Learned estimates of DFT results for possibly hypothetical materials (not simulated directly):

ML-r2SCAN run on Zr₃Au/a-Al₂O₃ interface, with 7 interfacial O atoms per nm² (remark: a learned potential made the glass; this method failed a lab check) finished: effective work function = 3.66 eV
ML-r2SCAN+rVV10 run on Cr₃IrS₆ [No. 15], temperature: 300 finished: isotope-pure κ_ph at T = 300 K, averaged over directions (BTE, r2SCAN) = 10.1 W/(m K)